Values estimated by a neural network for materials that may not exist

ML-r2SCAN+U, with PBEsol+U's ε∞ run on tetragonal Mg4V3O7 in I4/mmm, no. 139 finished: static dielectric constant = 10.2
ML-DFT-HSE06 run on monoclinic Ca2CrFeO6 in P21/c, no. 14 finished: estimated bandgap = 1.42 eV
an ML model of a dielectric-dependent hybrid+SOC run on Ba0.5Pb0.5Sn0.75Ti0.25O3/strontium stannate interface grown on LaScO3(001) (remark: this method failed a lab check) finished: valence band offset (Ba0.5Pb0.5Sn0.75Ti0.25O3 relative to SrSnO3) = 0.82 eV
ML-DFT-r2SCAN run on tetragonal SrIrBe in P4/nmm, no. 129 finished: shear modulus μ = 22.9 GPa
ML-DFT-HSE06 run on rhombohedral Ra2V3(PF6)F18 in R32, no. 155 finished: estimated bandgap = 5.15 eV
ML-r2SCAN with HSE06 band edges run on LiBO2 in P3121, Cl on O's site (remark: further charges may be stable) finished: acceptor ionization energy (0/1-) = 6.71 eV
ML-HSE06+SOC run on GaAsP (43.75% P)/germanium interface grown on GaAs(110) (remark: this method failed a lab check) finished: conduction band offset (Ge relative to GaAs0.5625P0.4375) = -0.17 eV
ML-DFT-r2SCAN run on tetragonal SiBaN2 in I4/mcm, no. 140, (101) slab finished: VBM depth below vacuum = 2.77 eV
ML-r2SCAN+rVV10 with HSE06 band edges run on tetragonal Cu2ZnGeTe4(001)/cubic silicon(100), coincidence cell 4 finished: valence band offset (Cu2ZnGeTe4 relative to Si) = 0.31 eV
ML-DFT-r2SCAN run on monoclinic LiCd(CO3)(OH) in P2/c, no. 13 finished: static dielectric constant = 7.3
ML-r2SCAN+rVV10 with HSE06 band edges run on tetragonal iron palladium (100)/monoclinic zirconium trisulfide (001) (remark: this method failed a lab check) finished: Schottky barrier height for electrons = 0.25 eV
ML-DFT-r2SCAN run on a-SiO2/SnO_x/a-HfO2 (10.9×10¹⁴ Sn atoms/cm² in the interlayer) (remark: a learned potential made the glass; this method failed a lab check; the HfO2 is largely crystalline) finished: threshold voltage shift ΔVth = -0.016 V
ML-HSE06+SOC run on In0.75Ga0.25As0.4375P0.5625/Zn0.6875Cd0.3125S0.125Se0.625Te0.25 interface grown on InP(001) (remark: this method failed a lab check) finished: conduction band offset (Zn0.6875Cd0.3125S0.125Se0.625Te0.25 relative to In0.75Ga0.25As0.4375P0.5625) = 0.32 eV
ML-G0W0 with spin-orbit coupling run on CaAl2ZnAs2O2 in C2 finished: estimated bandgap = 2.59 eV
ML-r2SCAN+rVV10 with HSE06 band edges run on tetragonal zinc germanium phosphide (101)/cubic gallium arsenide (110) finished: valence band offset (ZnGeP2 relative to GaAs) = -0.16 eV
ML-DFT-r2SCAN run on amorphous Y49Si31Ta20 oxynitride with 20% N (remark: a learned potential made the glass) finished: form. energy = -2.95 eV/atom